# Neural-network predictions (not simulated directly)

Crystal, Theory, Remark, Result
two-layer TaSe₂Cl₂ slab, ML-r2SCAN+rVV10, this method failed a lab check, work of separation 0.234 J/m²
junction between In₀.₅₆₂₅Al₀.₄₃₇₅As₀.₈₇₅Sb₀.₁₂₅ and In₀.₅₆₂₅Ga₀.₄₃₇₅As₀.₈₇₅P₀.₁₂₅ (substrate: In₀.₃₇₅Ga₀.₆₂₅As(001)), ML-HSE06 + SOC, this method failed a lab check, electron barrier from the first layer into the second -0.37 eV